Estimates from a network trained on simulations for real and hypothetical materials (not calculations):

formula & symmetry & system & functional & remark & result \\
\hline
amorphous SiO2/HfO2 with a mixed-oxide dipole layer (50% Ge, 50% Mo) & - & - & ML-DFT-r2SCAN & a learned potential made the glass; this method failed a lab check; the HfO2 is largely crystalline & ΔVth -0.189 V \\
W3ZrCu & #221 & - & ML-DFT-r2SCAN & without LO-TO splitting & maximum zone-center phonon frequency (no LO-TO splitting) 246 cm⁻¹ \\
BeAlON & #186 & oxygen vacancy diffusion, ion charge: -2, path: the easiest & ML-HSE06 on a learned potential's paths & - & migration barrier 2.60 eV \\
WSe2 monolayer supported on Ni (111) & - & - & ML-r2SCAN+rVV10 with HSE06 band edges & this method failed a lab check & electron Schottky barrier 0.83 eV \\
Sr3Fe10As14O46 & #122 & at 300 K & ML-r2SCAN+U & - & isotopically pure lattice thermal conductivity 1.50 W/m-K \\
H13C13NO & P21212 & - & ML-GW (G0W0 from r2SCAN) & - & estimated bandgap 5.93 eV \\
Sr3LaCo3Ge4 & #12 & (110) surface plane & an ML model of the study of adsorption in HSE06+D4 (starting from r2SCAN's structures) & - & E_ads(H) from HSE06+D4 -0.82 eV \\
TbCdGa & #189 & - & ML-DFT-r2SCAN & - & enthalpy of formation -0.61 eV per atom \\
MoTe2 monolayer supported on ZrN (100) & - & - & ML-r2SCAN+rVV10 & - & work per unit area to rigidly separate the interface 1.23 J/m² \\
TbB2IrPt2 & #225 & - & ML-DFT-r2SCAN & - & rigidity modulus 78 GPa \\
GdYO2 & P63/mmc & - & ML-DFT-HSE06 & - & estimated bandgap 0.21 eV \\
Pt9Ag17Zn & #160 & (0001) surface plane & ML-DFT-r2SCAN & - & surface energy σ 1.00 J/m² \\
Mg5CdS6 & #12 & nickel-on-magnesium substitution & ML-r2SCAN with HSE06 band edges & further charges may be stable & charge-state transition level (+/0) referenced to the VBM 0.37 eV \\
GeS (germanium(II) sulfide) & #19 & - & ML-DFT-HSE06 & - & static dielectric constant 15.7 \\
Ge (100)–LaZn5 interface & - & - & ML-r2SCAN with HSE06 band edges & this method failed a lab check & electron Schottky barrier 0.36 eV \\
Zn0.1875Cd0.8125Se/InP on In0.5Ga0.5P(001) & - & - & ML-HSE06+SOC & this method failed a lab check & conduction-band offset (InP minus Zn0.1875Cd0.8125Se) 0.34 eV \\
TiN (100) [Fm-3m]/CdTe (110) [F-43m] Schottky contact, fit 2 & - & - & ML-r2SCAN+rVV10 with HSE06 band edges & this method failed a lab check & electron Schottky barrier 0.19 eV \\
TiCoC6 & #123 & - & ML-DFT-r2SCAN & - & rigidity modulus 108 GPa \\
Pt(001) on V2O5(001) (shcherbinaite structure) & - & - & ML-r2SCAN+rVV10 with HSE06 band edges & - & electron Schottky barrier 0.51 eV \\
crystalline Nb3VC4 gate on HfSiO4 & - & - & ML-DFT-r2SCAN & a learned potential made the glass; this method failed a lab check & effective work function 4.50 eV \\
CaSrTi2N4 & #99 & - & ML-DFT-r2SCAN & - & hole eff. mass 0.75 m0 \\
Y4Co3Ga16 & P4/mmm & - & ML-r2SCAN, quasi-harmonic to first order & - & mean linear thermal expansion coefficient at 300 K from r2SCAN 13.0 10⁻⁶/K \\
Er3O2F5 & #62 & hydrogen at an interstitial site & an ML model of the study of a defect (r2SCAN+rVV10, against HSE06's band edges) & further charges may be stable & ΔHf of the defect at EF = E_VBM + Eg/2 in its most favorable growth limit 1.63 eV \\
MgSiN2 (010) [Pna21]/Cu2ZnSnS4 (100) [I-4] & - & - & ML-r2SCAN+rVV10 & this method failed a lab check & ideal work of separation (W_sep) 0.94 J/m² \\